Estimates, from a fitted model

Columns: ML-estimated formation energy [eV per atom]; ML-estimated bulk modulus [GPa]; ML-estimated volume per atom [Å³]; ML-estimated Youngs modulus [GPa]
Cs3Al2P3O12 -2.87 39.2 16.30 62
FePt2Pd -0.22 226 14.27 220
LaMg2Be3Ga6H31 -0.07 20.5 11.44 35.6
CaK4Cl2O2 -2.12 28.5 24.6 38.4
TcCl2 -0.77 22.8 22.8 30.3
Ba3N2 -0.67 36.7 27.6 35.7
Ti2NCl5 -1.75 18.3 23.1 30.9
Pmmm Ba2Zn3YO7 -2.63 107 14.64 133